MgV2(PO4)2(OH)2 (P-1)
functional: ML-HSE06
estimated band gap E_g: 3.13 eV

ordered Al0.75Ga0.25P (P-43m)
functional: ML-r2SCAN
lattice contribution to the thermal conductivity at room temperature (directional average, single isotope per element, r2SCAN + BTE): 53 W m-1 K-1

tetragonal AgGaSe2(110) covered by fcc Ag(111), coincidence cell 2
functional: ML-r2SCAN+rVV10 with HSE06 band edges
remark: this method failed a lab check
n-type Schottky barrier height: 0.32 eV

Lu2Be2SiO7(100) (P-421m)
functional: ML-r2SCAN
surface energy σ: 1.46 J m-2

Sn2BaAg (Fm-3m), (311) surface
functional: ML-r2SCAN
surface energy σ: 0.42 J m-2

amorphous W68Mg32 oxynitride with 55% N
functional: ML-r2SCAN
remark: a learned potential made the glass
static dielectric constant: 16.4

amorphous SiO2/HfO2 stack with a layer of tellurium oxide
functional: ML-r2SCAN
remark: a learned potential made the glass; this method failed a lab check; the HfO2 is largely crystalline
V_t shift: -0.913 V

Al0.75Ga0.25P0.25Sb0.75/AlP heterojunction (substrate: GaSb(110))
functional: ML-HSE06 + SOC
remark: this method failed a lab check
conduction band offset E_c(AlP) − E_c(Al0.75Ga0.25P0.25Sb0.75): -0.78 eV